Estimates from a network trained on simulations (not first-principles results).

Compound; Symmetry; System; Functional; Energy to exchange two nearby atoms [eV]
ReGd₂O₅; #85; Gd–Re exchange defect, charge: 0; ML-DFT (r2SCAN); 5.91
C₈H₂₀AgBiI₅N; #2; H–Bi exchange defect, charge: 0; ML-DFT (r2SCAN); 1.37
SrSn(AsO4)2; C2/m; Sr and Sn on each other's sites, charge: 0; ML-DFT (r2SCAN); 4.62
Ta₉Y₅S₅; #131; S–Y exchange defect, charge: 0; ML-DFT (r2SCAN); 3.72
Rh₃W; #157; Rh–W exchange defect, charge: 0; ML-DFT (r2SCAN); 0.44
Ni₂Ta₄O; #227; Ni–Ta exchange defect, charge: 0; ML-DFT (r2SCAN); 1.74
Al₃Mg₂; #139; Al–Mg exchange defect, charge: 0; ML-DFT (r2SCAN); 0.44
ZnPdSi2; R3m; Zn and Pd on each other's sites, charge: 0; ML-DFT (r2SCAN); 0.33
HgBe₂SeS₂; #79; Se–Hg exchange defect, charge: 0; ML-r²SCAN+rVV10; 3.67
Hf₄SiV₂; #131; Si–Hf exchange defect, charge: 0; ML-DFT (r2SCAN); 1.86
Pd₃BeSc₈Ca₄; #1; Ca–Sc exchange defect, charge: 0; ML-DFT (r2SCAN); 0.13
SnRhZr; #190; Rh–Sn exchange defect, charge: 0; ML-DFT (r2SCAN); 2.06